# Values estimated by a neural network for real and hypothetical materials

[ML-r2SCAN+rVV10] Li2O(111)/BiNbO4(100) interface (remark: this method failed a lab check): work of separation = 0.80 J/m²
[ML-r²SCAN] trigonal Sc-Mg-Ir compound Sc2MgIr3 (P-3m1, no. 164): estimated band gap = 0.00 eV
[ML-r2SCAN+rVV10] Tl2LaCeS4 (P2/m): hole mass = 23.9 m_e
[ML-r²SCAN] rhombohedral Pd-Au-Ga compound Pd3AuGa4 (R3, no. 146): phonon-limited resistivity at 300 K = 17.5 μΩ cm
[ML-r²SCAN] hexagonal Zr5PdSb3 (zirconium palladium antimonide) (P6_3/mcm, no. 193): plasma frequency = 2.79 eV
[ML-PBEsol + SOC] YS2 (P4/nmm): phonon-limited resistivity at 300 K = 19.8 μΩ cm
[ML-r²SCAN] HfMo deposited on a-HfO2, interfacial oxygen 2 nm⁻² (remark: a learned potential made the glass): unrelaxed work of separation = 3.65 J/m²
[ML-r²SCAN] orthorhombic MgRh2P (magnesium rhodium phosphide) (Cmcm, no. 63), neutral Va_Mg, magnesium-rich environment: formation energy = 2.27 eV
[ML-r2SCAN with HSE06 band edges] orthorhombic Ag2TlBS4 (Pnnm, no. 58), Pa_Tl, at the defect's most favorable μ limit (remark: further charges may be stable): formation energy with Fermi level in mid gap = 1.21 eV
[ML-r²SCAN] rhombohedral Hf-Al-Cu-Pd compound HfAl2Cu8Pd3 (R-3m, no. 166): bulk modulus = 161 GPa
[ML-r²SCAN] CuSc6S8 (P-1), (11-2) surface: surface energy = 0.58 J/m²
[ML-r²SCAN] tetragonal Ag2MgSnTe4 (silver magnesium tin telluride) (I-42m, no. 121), (001) slab: adsorption energy of H by r2SCAN = 1.22 eV
[ML-r²SCAN] monoclinic Dy-Mg-Ta-Pd compound DyMg7TaPd2 (C2, no. 5): formation energy = -0.23 eV per atom
[ML-r²SCAN] orthorhombic Si4Se (Immm, no. 71): estimated band gap = 0.12 eV
[ML-r²SCAN] Ca2CoCuN (P4/mmm), neutral N vacancy, N-rich: formation energy = 3.51 eV
[ML-r²SCAN] tetragonal Mg-In-Ga compound Mg6InGa (P4/mmm, no. 123): plasma frequency = 7.61 eV